Output of a DFT surrogate for known or invented materials (not first-principles results).

According to ML-r2SCAN meta-GGA, Ca3Co6Si3Te3MoP (I4mm, tetragonal) has a largest intraband plasma frequency of 3.00 eV. According to ML-r2SCAN meta-GGA, V4ScIr5 (P4/mmm, tetragonal) has a modulus of elasticity in tension of 301 GPa.